ML-r²SCAN+rVV10 with HSE06 band edges gives the La(111)/rock salt-structured SrO(110) interface an Ec − EF at the interface of 0.59 eV.

ML-r²SCAN+rVV10 with HSE06 band edges predicts that the Cu3Au(111)/scheelite-structured PbWO4(001) interface has an Ec − EF at the interface of 1.45 eV.

ML-r²SCAN+rVV10 with HSE06 band edges predicts that Tl(0001) on HfO2(001) (tetragonal zirconia structure) has an Ec − EF at the interface of 1.26 eV.

ML-r²SCAN+rVV10 with HSE06 band edges gives the Ru(0001)/rock salt-structured NaF(001) interface an Ec − EF at the interface of 4.35 eV.

ML-r²SCAN+rVV10 with HSE06 band edges predicts that the V(110)/fluorite-structured SrF2(111) interface has an Ec − EF at the interface of 2.35 eV.

ML-r²SCAN+rVV10 with HSE06 band edges predicts that the Cu(001)/Ga2O3(100) (β-gallia type) interface has an Ec − EF at the interface of 0.43 eV.

ML-r²SCAN+rVV10 with HSE06 band edges predicts that the Pd(001)/Li-terminated γ-LiAlO2-structured LiAlO2(101) interface has an Ec − EF at the interface of 3.20 eV.

ML-r²SCAN+rVV10 with HSE06 band edges gives the W(110)/Sr-terminated orthorhombic perovskite-structured SrSnO3(010) interface an Ec − EF at the interface of -0.17 eV.

ML-r²SCAN+rVV10 with HSE06 band edges gives the Pb(111)/shcherbinaite-structured V2O5(001) interface an Ec − EF at the interface of 0.54 eV.

ML-r²SCAN+rVV10 with HSE06 band edges gives the TiN(001)/A-type sesquioxide-structured La2O3(0001) interface an Ec − EF at the interface of 1.27 eV.

ML-r²SCAN+rVV10 with HSE06 band edges gives the CuPd(110)/A-type sesquioxide-structured La2O3(0001) interface an Ec − EF at the interface of 2.67 eV.

ML-r²SCAN+rVV10 with HSE06 band edges predicts that the K(110)/B-type pentoxide-structured Ta2O5(100) interface has an Ec − EF at the interface of 0.21 eV.